# Values estimated by a neural network for real and hypothetical materials (not first-principles results)

ML-r²SCAN run on Ga₄TiO₈ (P1̄) finished: isotope-pure κph at T = 300 K, averaged over directions (BTE, r2SCAN) = 8 W/(m K)
ML-r²SCAN run on K₂NaSb₂Se₄S₂ (Pa3̄), temperature: 300 finished: isotope-pure κph at T = 300 K, averaged over directions (BTE, r2SCAN) = 0.30 W/(m K)
ML-r²SCAN run on MgP₄ (magnesium tetraphosphide) (P4₁2₁2) finished: isotope-pure κph at T = 300 K, averaged over directions (BTE, r2SCAN) = 5 W/(m K)
ML-r²SCAN run on MgTa₂O₆ (magnesium tantalate) (R3), temperature: 300 finished: isotope-pure κph at T = 300 K, averaged over directions (BTE, r2SCAN) = 7 W/(m K)
ML-r²SCAN run on Na₄ReO₅ (P1̄) finished: isotope-pure κph at T = 300 K, averaged over directions (BTE, r2SCAN) = 2.5 W/(m K)
ML-r²SCAN run on MgGaPS (R3m), temperature: 300 finished: isotope-pure κph at T = 300 K, averaged over directions (BTE, r2SCAN) = 35 W/(m K)
ML-r²SCAN+rVV10 run on Tc2Te5Se3Br5Cl5 (P-1) finished: isotope-pure κph at T = 300 K, averaged over directions (BTE, r2SCAN) = 0.7 W/(m K)
ML-r²SCAN run on CdBeGaSe₃ (C222₁), temperature: 300 finished: isotope-pure κph at T = 300 K, averaged over directions (BTE, r2SCAN) = 5 W/(m K)
ML-r²SCAN run on NaBiHgF₆ (P3) finished: isotope-pure κph at T = 300 K, averaged over directions (BTE, r2SCAN) = 1.1 W/(m K)
ML-r²SCAN+rVV10 run on K2MgSnTe4 (I-4) finished: isotope-pure κph at T = 300 K, averaged over directions (BTE, r2SCAN) = 0.5 W/(m K)
ML-r²SCAN+U run on LaHoP₈H₂O₂₄ (P2₁/m), temperature: 300 K finished: lattice thermal conductivity without isotope scattering = 1.4 W/(m K)
ML-r²SCAN run on Na2UTeO7 (Ama2), at 300 K finished: lattice thermal conductivity without isotope scattering = 1.4 W/(m K)
ML-r²SCAN+rVV10 run on MgZn3SiSnAs8 (P-1), at 300 K finished: lattice thermal conductivity without isotope scattering = 4 W/(m K)
ML-r²SCAN run on Bi₆SeO₁₂ (R3̄), temperature: 300 K finished: lattice thermal conductivity without isotope scattering = 1.7 W/(m K)
ML-r²SCAN+rVV10 run on Ga2SnS (I-42d) finished: isotope-pure κph at T = 300 K, averaged over directions (BTE, r2SCAN) = 7 W/(m K)
ML-r²SCAN run on Tl₂Ag₂CeO₄ (C2/m), temperature: 300 K finished: lattice thermal conductivity without isotope scattering = 1.4 W/(m K)
ML-r²SCAN run on BaB₂S₄ (Cc), temperature: 300 K finished: lattice thermal conductivity without isotope scattering = 1.4 W/(m K)
ML-r²SCAN run on CuIn₂PS₂ (I4̄m2), temperature: 300 K finished: lattice thermal conductivity without isotope scattering = 9 W/(m K)
ML-r²SCAN run on CaGd₂O₄ (Fd3̄m), temperature: 300 K finished: lattice thermal conductivity without isotope scattering = 13 W/(m K)
ML-r²SCAN+U run on DyV2InCu4O8 (P21/m), at 300 K finished: lattice thermal conductivity without isotope scattering = 5 W/(m K)
ML-r²SCAN run on Cu₂MnO₄ (Fdd2), temperature: 300 finished: isotope-pure κph at T = 300 K, averaged over directions (BTE, r2SCAN) = 10 W/(m K)
ML-r²SCAN+rVV10 run on K₂Li₆Cd₃Ge₃S₁₃ (Pmma), temperature: 300 finished: isotope-pure κph at T = 300 K, averaged over directions (BTE, r2SCAN) = 0.9 W/(m K)
ML-r²SCAN+rVV10 run on Ca₂Sn₃O₈ (P1), temperature: 300 finished: isotope-pure κph at T = 300 K, averaged over directions (BTE, r2SCAN) = 7 W/(m K)
ML-r²SCAN+rVV10 run on IrSbS₄ (P1̄), temperature: 300 finished: isotope-pure κph at T = 300 K, averaged over directions (BTE, r2SCAN) = 7 W/(m K)
ML-r²SCAN run on NdTb3S6 (P21/m), at 300 K finished: lattice thermal conductivity without isotope scattering = 3 W/(m K)
ML-r²SCAN+U run on Cu₃SiO₅ (C2/m), temperature: 300 K finished: lattice thermal conductivity without isotope scattering = 6 W/(m K)
ML-r²SCAN run on DyAl₃C₃ (Pbca), temperature: 300 finished: isotope-pure κph at T = 300 K, averaged over directions (BTE, r2SCAN) = 6 W/(m K)
ML-r²SCAN run on CuMgIn2La2O8 (Pm), at 300 K finished: lattice thermal conductivity without isotope scattering = 3.0 W/(m K)
ML-r²SCAN+rVV10 run on Cd₂TeBr₃ (P2₁/c), temperature: 300 K finished: lattice thermal conductivity without isotope scattering = 0.5 W/(m K)
ML-r²SCAN run on PbZrF₆ (lead hexafluorozirconate) (C2/m), temperature: 300 K finished: lattice thermal conductivity without isotope scattering = 1.0 W/(m K)
ML-r²SCAN run on Ba₅Nb₂Sn₂B₄O₁₉ (R3̄) finished: isotope-pure κph at T = 300 K, averaged over directions (BTE, r2SCAN) = 1.8 W/(m K)
ML-r²SCAN run on Mg₂Ta₂CdNi₃Se₁₁ (P2₁) finished: isotope-pure κph at T = 300 K, averaged over directions (BTE, r2SCAN) = 2.0 W/(m K)